Machine-learning estimates for materials that may not exist (not simulated directly)

ML-HSE06 gives As30H34 (space group No. 2) a predicted energy gap of 2.74 eV.
ML-DD-r2SCANH with spin-orbit coupling gives SiGeO2 (space group No. 31) a predicted energy gap of 2.62 eV.